Machine-learning estimates, not calculations

At the ML-r2SCAN+rVV10 level, Nb (110) on top of InN (0001)B (remark: this method failed a lab check: work of separation) shows a work of interfacial separation of 4.72 J/m2.
At the ML-r2SCAN+rVV10 level, trigonal La2O3 (0001) on top of 4H SiC (0001)A shows a work of interfacial separation of 2.32 J/m2.
At the ML-r2SCAN+rVV10 level, Nb3Ge (100) on top of CsCuO (100) (remark: this method failed a lab check: work of separation) shows a work of interfacial separation of 1.46 J/m2.
At the ML-r2SCAN+rVV10 level, P63/mcm Zr5Ge3(10-10) on I-42d CdSiAs2(110) (remark: this method failed a lab check: work of separation) shows a work of interfacial separation of 2.43 J/m2.
At the ML-r2SCAN+rVV10 level, TiH2 (101) on top of InTe (100) shows a work of interfacial separation of 0.81 J/m2.
At the ML-r2SCAN+rVV10 level, Pm-3m BaNbO3(111) on Fd-3m LuIr2(111) shows a work of interfacial separation of 3.09 J/m2.
At the ML-r2SCAN+rVV10 level, P-3m1 La2O3(01-11) on R-3m RbHoS2(11-20) shows a work of interfacial separation of 0.97 J/m2.
According to ML-r2SCAN+rVV10, CaMg2N2 (0001) on top of SiC2N4 (111) has a work of interfacial separation of 1.53 J/m2.
According to ML-r2SCAN+rVV10, P-4m2 AlInAs2(100) [zincblende (110)] on R-3c IrF3(10-14) has a work of interfacial separation of 2.71 J/m2.
According to ML-r2SCAN+rVV10, KLuS2 (0001) on top of SrIn2P2 (0001) has a work of interfacial separation of 0.33 J/m2.
According to ML-r2SCAN+rVV10, monoclinic Al2O3 (100) on top of TlF (001) has a work of interfacial separation of 0.77 J/m2.
At the ML-r2SCAN+rVV10 level, NbC (100) on top of Si2N2O (110) (remark: this method failed a lab check: work of separation) shows a work of interfacial separation of 1.33 J/m2.
According to ML-r2SCAN+rVV10, Fd-3m TiW(110) [bcc (110)] on Fm-3m PtIn2(110) has a work of interfacial separation of 3.58 J/m2.
According to ML-r2SCAN+rVV10, Cmcm Zr3AlN(001) on Pm-3m LaB6(111) has a work of interfacial separation of 2.24 J/m2.
At the ML-r2SCAN+rVV10 level, NbRh3 (100) on top of ZrB2 (11-20) shows a work of interfacial separation of 4.81 J/m2.
At the ML-r2SCAN+rVV10 level, Zn (0001) on top of BaSb2O6 (10-12) (remark: this method failed a lab check: work of separation) shows a work of interfacial separation of 1.25 J/m2.
According to ML-r2SCAN+rVV10, W2C (111) on top of NiSi (011) has a work of interfacial separation of 3.91 J/m2.
At the ML-r2SCAN+rVV10 level, Pd3S (001) on top of TiGa3 (101) shows a work of interfacial separation of 3.12 J/m2.
According to ML-r2SCAN+rVV10, Fd-3m HfW2(111) on F-43m ErAuSn(110) (remark: this method failed a lab check: work of separation) has a work of interfacial separation of 3.59 J/m2.
According to ML-r2SCAN+rVV10, Ce (111) on a polar orthorhombic hafnia-type HfO2 (110) substrate (remark: this method failed a lab check: a work of adhesion's change between two substrates) has a work of separation (WoS) of 2.03 J/m2.
At the ML-r2SCAN+rVV10 level, Ti2GaN (0001) on top of Na2Se (111) (remark: this method failed a lab check: work of separation) shows a work of interfacial separation of 0.96 J/m2.
According to ML-r2SCAN+rVV10, TiGa3 (112) on top of NbRh3 (110) has a work of interfacial separation of 4.13 J/m2.
According to ML-r2SCAN+rVV10, TlInSe2 (110) on top of SrMg2Sb2 (0001) has a work of interfacial separation of 0.68 J/m2.
At the ML-r2SCAN+rVV10 level, MoC (11-20) on top of Ca3Ti2O7 (110) (remark: this method failed a lab check: work of separation) shows a work of interfacial separation of 1.47 J/m2.
At the ML-r2SCAN+rVV10 level, P-31m Ta2N(0001) on R-3c Ni3C(10-14) shows a work of interfacial separation of 5.67 J/m2.
At the ML-r2SCAN+rVV10 level, Ti3Al (0001) on top of Na3As (0001) (remark: this method failed a lab check: work of separation) shows a work of interfacial separation of 1.18 J/m2.
At the ML-r2SCAN+rVV10 level, Hf2S (0001) on top of tetragonal BaTiO3 (100) (remark: this method failed a lab check: work of separation) shows a work of interfacial separation of 3.32 J/m2.
According to ML-r2SCAN+rVV10, Be(0001) on CeO2(111) (fluorite structure) (remark: this method failed a lab check: a work of adhesion's change between two substrates) has a work of separation (WoS) of 1.79 J/m2.
At the ML-r2SCAN+rVV10 level, CrN (100) on top of MgO (100) shows a work of interfacial separation of 3.12 J/m2.
According to ML-r2SCAN+rVV10, ZrMo2 (110) on top of KBr (110) (remark: this method failed a lab check: work of separation) has a work of interfacial separation of 0.75 J/m2.
According to ML-r2SCAN+rVV10, Mo2C (101) on top of YVO4 (100) (remark: this method failed a lab check: work of separation) has a work of interfacial separation of 1.62 J/m2.
According to ML-r2SCAN+rVV10, P4/mmm SrNb4O6(001) on C2/m CoGe(110) has a work of interfacial separation of 1.45 J/m2.